Estimates for ideal, clean interfaces

We ran surrogate r2SCAN+rVV10 on RuAl(110) on Ga2O3(0001) (corundum structure) (remark: this method failed a lab check: a work of adhesion's change between two substrates) and found that its work of interfacial separation per unit area is 1.57 J/m2.
When the rhombohedral ZnSnO₃ (11-20)/fluorite CaF₂ (110) interface is calculated with surrogate r2SCAN+rVV10, the interface separation energy is 1.06 J/m2.
We ran surrogate r2SCAN+rVV10 on the bcc W (111)/trigonal Nd₂O₂Se (0001) interface (remark: this method failed a lab check: work of separation) and found that its interface separation energy is 2 J/m2.
We ran surrogate r2SCAN+rVV10 on the tetragonal BaSrTi₂O₆ (110) [perovskite (100)]/rhombohedral La₄Ti₃O₁₂ (10-14) interface and found that its interface separation energy is 1.49 J/m2.
When I4/mmm TiAl3(001) on P-1 Nb2Se9(001) is calculated with surrogate r2SCAN+rVV10 (remark: this method failed a lab check: work of separation), the interface separation energy is 2.07 J/m2.
When the bcc Ta (111)/hexagonal Tc (10-10) interface is calculated with surrogate r2SCAN+rVV10, the interface separation energy is 5.2 J/m2.
When the TaN (11-20) [P-6m2]/rhombohedral NaNO₃ (10-11) interface is calculated with surrogate r2SCAN+rVV10 (remark: this method failed a lab check: work of separation), the interface separation energy is 1.85 J/m2.
When the hexagonal C (0001)/tetragonal NbAs (001) interface is calculated with surrogate r2SCAN+rVV10, the interface separation energy is 1.41 J/m2.
We ran surrogate r2SCAN+rVV10 on the L12 CuAu₃ (100)/hexagonal MoS₂ (0001) interface (remark: this method failed a lab check: work of separation) and found that its interface separation energy is 0.97 J/m2.
We ran surrogate r2SCAN+rVV10 on the cubic BaMoO₃ (100)/hexagonal Zr (0001) interface and found that its interface separation energy is 3.7 J/m2.
We ran surrogate r2SCAN+rVV10 on P63/mmc Sr(10-10) on Pa-3 PdAs2(111) and found that its interface separation energy is 2.61 J/m2.
When Al-terminated V₂AlC (0001) covered by Fe (110) is calculated with surrogate r2SCAN+rVV10 (remark: this method has passed no lab check, and failed one on pairs that react), the work of interfacial separation per unit area is 4.09 J/m2.
We ran surrogate r2SCAN+rVV10 on the TiSi₂ (001) [Cmcm]/cubic SrF₂ (110) interface (remark: this method failed a lab check: work of separation) and found that its interface separation energy is 0.58 J/m2.
We ran surrogate r2SCAN+rVV10 on the cubic LuPd (100)/tetragonal AgTaF₆ (001) interface (remark: this method failed a lab check: work of separation) and found that its interface separation energy is 2.08 J/m2.
When the TiSi₂ (010) [Cmcm]/cubic La (110) interface is calculated with surrogate r2SCAN+rVV10, the interface separation energy is 3.08 J/m2.
We ran surrogate r2SCAN+rVV10 on the half-Heusler NdPdBi (100)/cubic NaBr (100) interface and found that its interface separation energy is 0.38 J/m2.
We ran surrogate r2SCAN+rVV10 on the cubic ThN (100)/cubic LuS (100) interface and found that its interface separation energy is 2.32 J/m2.
When the tetragonal Y₂BiO₂ (101)/tetragonal FePt (101) interface is calculated with surrogate r2SCAN+rVV10, the interface separation energy is 1.48 J/m2.
We ran surrogate r2SCAN+rVV10 on the fcc Pd (100)/orthorhombic V₆Si₅ (110) interface and found that its interface separation energy is 4.66 J/m2.
We ran surrogate r2SCAN+rVV10 on the rhombohedral Ni₃C (11-23)/cubic CoAl (110) interface and found that its interface separation energy is 4.18 J/m2.
We ran surrogate r2SCAN+rVV10 on the cubic C (111)/rhombohedral RbNdS₂ (10-11) interface and found that its interface separation energy is 0.55 J/m2.
We ran surrogate r2SCAN+rVV10 on F-43m GaSb(100) on Fm-3m NaI(110) and found that its interface separation energy is 0.35 J/m2.
When the L12 NbIr₃ (110)/tetragonal MoO₂ (101) interface is calculated with surrogate r2SCAN+rVV10, the interface separation energy is 3.29 J/m2.
We ran surrogate r2SCAN+rVV10 on the orthorhombic Pt₃Ge₂ (001)/orthorhombic Cu₂GeTe₃ (101) interface and found that its interface separation energy is 1.1 J/m2.
When Fm-3m Rh(110) on I4/mcm Pt3Ge(211) is calculated with surrogate r2SCAN+rVV10, the interface separation energy is 3.97 J/m2.
When Fm-3m GdSb(100) on Fmmm Cs2P3(111) is calculated with surrogate r2SCAN+rVV10 (remark: this method failed a lab check: work of separation), the interface separation energy is 0.57 J/m2.
When P63/mmc Tc(10-10) on R-3m Sb2Te3(0001) is calculated with surrogate r2SCAN+rVV10 (remark: this method failed a lab check: work of separation), the interface separation energy is 1.78 J/m2.
When the fcc Rh (111)/cubic AlP (100) interface is calculated with surrogate r2SCAN+rVV10 (remark: this method failed a lab check: work of separation), the interface separation energy is 3.42 J/m2.
We ran surrogate r2SCAN+rVV10 on the cubic SrZrO₃ (110)/tetragonal AgGaSe₂ (101) interface and found that its interface separation energy is 0.88 J/m2.
When I4/mmm ZrH2(101) on Fm-3m Tl2PtCl6(111) is calculated with surrogate r2SCAN+rVV10 (remark: this method failed a lab check: work of separation), the interface separation energy is 1.41 J/m2.
We ran surrogate r2SCAN+rVV10 on the bcc Nb (110)/cubic InP (110) interface (remark: this method failed a lab check: work of separation) and found that its interface separation energy is 2.79 J/m2.
We ran surrogate r2SCAN+rVV10 on the Ruddlesden-Popper Ca₃Ti₂O₇ (100)/cubic Rb₂S (110) interface and found that its interface separation energy is 0.41 J/m2.